# A fitted model's guesses for possibly hypothetical materials (not calculations)

RaHf(BO₃)₂ (#148)
functional: ML-PBE0, of the electrons alone, at long wavelengths
birefringence Δn: 0.108

SrAuZn (#187)
functional: ML-r2SCAN meta-GGA
minimum Drude plasma frequency over polarization directions: 4.90 eV